Properties predicted by machine learning for real and hypothetical materials

According to ML-r²SCAN+rVV10 with HSE06 band edges, Im-3m Fe (100) on a Pna21 MgSiN2 (100) substrate (remark: this method failed a lab check) has an n-type barrier height of 2.86 eV.

According to ML-HSE06, monoclinic PbRb2P2O7 in C2/c, no. 15 has an estimated bandgap energy of 5.68 eV.

At the ML-r2SCAN level, the (110) surface of Nd2MgSnO6 in P21/c shows a γ_surf of 1.53 J/m^2.

At the ML-r2SCAN level, a crystalline CdW/a-Al2O3 gate stack, with 7 O/nm² at the interface (remark: a learned potential made the glass; this method failed a lab check) shows a gate electrode EWF of 4.78 eV.